MgTaCuNi$_{2}$ (Amm2) / ML-r2SCAN / room-temperature resistivity: 32 μΩ-cm
PdAu$_{6}$In$_{2}$ (C2/m) / ML-PBEsol + SOC / room-temperature resistivity: 10 μΩ-cm
TaFe$_{2}$Te$_{2}$Se$_{2}$ (P$\bar{3}$m1) / ML-PBEsol / room-temperature resistivity: 144 μΩ-cm
dinickel nitride (Ni$_{2}$N) (P2/m) / ML-PBEsol / room-temperature resistivity: 35 μΩ-cm
Li$_{4}$C$_{4}$As (P2$_{1}$/m) / ML-PBEsol + SOC / room-temperature resistivity: 14 μΩ-cm
Be$_{2}$Pd$_{14}$Pt$_{5}$Rh$_{2}$ (Fm$\bar{3}$m) / ML-r2SCAN / room-temperature resistivity: 22 μΩ-cm
InSc$_{2}$Te$_{4}$ (R$\bar{3}$m) / ML-PBEsol + SOC / room-temperature resistivity: 89 μΩ-cm
Er$_{3}$Co$_{2}$Ge$_{4}$ (C2/m) / ML-PBEsol / room-temperature resistivity: 71 μΩ-cm
Hf$_{4}$GaSi (I422) / ML-r2SCAN / room-temperature resistivity: 31 μΩ-cm
VRu$_{2}$Pd (P4/mmm) / ML-r2SCAN / room-temperature resistivity: 16 μΩ-cm
NdPt$_{3}$Si (P4mm) / ML-r2SCAN / room-temperature resistivity: 17 μΩ-cm
Nd2Al3CuBPt2 (Pm) / ML-r2SCAN / room-temperature resistivity: 44 μΩ-cm